| Compound | Functional | Hole barrier from the film into the substrate [eV] |
|---|---|---|
| BiO2(100) (C2/c)/RbN3(101) (I4/mcm) interface, fit 2 | ML-r2SCAN+rVV10 with HSE06 band edges | -0.42 |
| ZnPdF6(01-12) (R-3)/K2Se(110) (Fm-3m) interface, fit 2 | ML-r2SCAN+rVV10 with HSE06 band edges | -2.83 |